Surrogate-model predictions

According to ML-r2SCAN+rVV10, zirconium ditelluride (0001) [P-3m1] grown on carbon(100) [Fd-3m] (remark: this method failed a lab check: work of separation) has a W_sep of 0.62 J/m^2. At the ML-r2SCAN+rVV10 level, niobium nitride (10-11) [P-6m2] grown on BaSiN₂(010) [Cmce] (remark: this method failed a lab check: work of separation) shows a W_sep of 0.53 J/m^2. According to ML-r2SCAN+rVV10, the gallium(010)/trigonal boria-structured boron oxide (01−11) interface (remark: this method failed a lab check: a work of adhesion's change between two substrates) has a W_sep of 0.19 J/m^2. At the ML-r2SCAN+rVV10 level, ruthenium(10-10) [P6₃/mmc] grown on Co₂FeGa(100) [Fm-3m] shows a W_sep of 5.44 J/m^2. At the ML-r2SCAN+rVV10 level, cobalt(0001) [P6₃/mmc] grown on CsCuO(110) [Cmcm] (remark: this method failed a lab check: work of separation) shows a W_sep of 0.48 J/m^2. According to ML-r2SCAN+rVV10, the niobium(110)/B-terminated aluminium diboride-structured aluminum diboride (0001) interface (remark: this method has passed no lab check, and failed one on pairs that react) has a W_sep of 5.07 J/m^2. According to ML-r2SCAN+rVV10, Fm-3m VH2(111) on R-3m PtTe(0001) has a W_sep of 0.9 J/m^2. At the ML-r2SCAN+rVV10 level, AuZn(110) [Pm-3m] grown on MgO₂H₂(0001) [P-3m1] (remark: this method failed a lab check: work of separation) shows a W_sep of 0.45 J/m^2. At the ML-r2SCAN+rVV10 level, titanium aluminide (101) [P4/mmm] grown on titanium(10-10) [P6₃/mmc] shows a W_sep of 3.9 J/m^2. According to ML-r2SCAN+rVV10, yttrium oxyfluoride (0001) [R-3m] grown on RbLuO₂(10-14) [R-3m] has a W_sep of 0.55 J/m^2. At the ML-r2SCAN+rVV10 level, thorium(111) [Fm-3m] grown on MgAu(111) [Pm-3m] shows a W_sep of 2.46 J/m^2. According to ML-r2SCAN+rVV10, strontium orthovanadate (01-15) [R-3m] grown on Sr₃P₂O₈(01-12) [R-3m] has a W_sep of 0.92 J/m^2.